Approximate values: calculated results with some random noise added.

Method: approximate DFT-r2SCAN; property: partition energy (inside AlN less inside GaN); structure: Sc in place of Al or Ga at the interface of AlN on GaN(0001) (2.85×10¹⁴ per cm²); value: about -0.08 eV.
For F on the O site adjacent to N on the O site (F_O–N_O) in indium gallium zinc oxide (InGaZnO₄) (P2/m, no. 10, ordered alloy) (remark: the host may rearrange around N_O(+2)), we find the approximate DFT-HSE06 binding energy (positive if they attract) (F_O(+1) + N_O(+2) → F_O–N_O(+3)) to be -0.6 eV.
For the top of the highest hop in which the guest moves of Ti migration by the vacancy mechanism in ZrO2 (P21/c, monoclinic, on Zr's site, paired with a vacancy of Zr, charge -4), approximate DFT-HSE06 yields about 2.11 eV.
Modelling a film of Ir₂Si on Si(100), with N segregated at the interface (remark: this method failed its lab check) with approximate r²SCAN with HSE06 band edges, one finds that the electron barrier is 0.66 eV.
[approximate DFT-HSE06] The binding energy (positive if they attract) (between neutral defects) for Na on the Zn site adjacent to a vacancy on the S sublattice (Na_Zn–V_S) in zinc-blende ZnS is about 2.43 eV.
[approximate DFT-r2SCAN] The lowest energy found relative to the nearest pair (charge +3, 4.22 Å apart) for Hf on the Y site adjacent to a vacancy on the O sublattice (Hf_Y–V_O) in cubic Y₂O₃ is about 0.29 eV.
If you need the shift of the electron barrier for a substitutional aluminum impurity at the a-Ti₀.₅₀(Si,Ge)0.50-on-Si₀.₅Ge₀.₅ contact (sample 2, atomic plane 5, Si site 1, first shell of 2 Ge and 2 Si), approximate r²SCAN (VASP, relaxed) gives about 0.76 eV.
This section concerns Mo migration by the vacancy mechanism in TaC (Fm-3m, rock-salt, on Ta's site, paired with a vacancy of Ta) (remark: The lowest form has the vacancy as far from the guest as the definition allows, so they may repel, and be kept together only by the definition), whose migration barrier (in all three dimensions) in approximate DFT-r2SCAN is 4.22 eV.
With approximate DFT-r2SCAN, the segregation energy (from the interior of GaN) for Bi in place of N at the interface of Al0.25Ga0.75N on GaN(0001) (2.85×10¹⁴ per cm²) is -0.07 eV.
Based on approximate DFT-HSE06, the transition level below conduction band (-1/-2) for antisite Zn on the Ga sublattice adjacent to antisite Zn on the Ga sublattice (Zn_Ga–Zn_Ga) in indium gallium zinc oxide (InGaZnO₄) (P2/m, no. 10, ordered alloy) is estimated at about 1.88 eV.
With approximate DFT-r2SCAN, the lowest energy found relative to the nearest pair (charge -3, 3.64 Å apart) for N on the O site adjacent to a vacancy on the Mg sublattice (N_O–V_Mg) in magnesium oxide (MgO) (remark: N_O–v_Mg can rearrange into a lower defect) is -0.8 eV.
In the case of Si on Al's site next to Si on Al's site in zinc-blende AlAs (F-43m), the binding energy (positive if they attract) (between neutral defects) from approximate DFT-HSE06 is 0.4 eV.
The approximate r²SCAN+rVV10 with HSE06 band edges prediction for the valence offset (film less substrate) of F-43m CdTe(110) on Fm-3m K2PdCl6(110) is about 1.82 eV.
For the lowest energy found relative to the nearest pair (charge +2, 3.56 Å apart) of N on a lattice site adjacent to P on a lattice site (N_C–P_C) in diamond (C), approximate DFT-r2SCAN yields -0.02 eV.
Question: For a Cd(10-10) contact to single-layer SnS, what is the unrelaxed work of separation in approximate r²SCAN+rVV10? Answer: about 0.59 J/m².
We report the approximate DFT-HSE06 binding energy (positive if they attract) (between neutral defects) for F on O's site next to a vacancy of O in β-Ga2O3 (C2/m) as about 0.74 eV.
